According to ML-r2SCAN+rVV10, the C-terminated W₂C(110) (ζ-Fe2N structure)–Sb(0001) interface (remark: this method failed a lab check) has an interfacial cleavage energy of 1.05 J/m².
At the ML-r2SCAN+rVV10 level, the BaO-terminated BaSnO₃(001) (cubic perovskite structure)–Pd(001) interface (remark: this method failed a lab check) shows an interfacial cleavage energy of 0.99 J/m².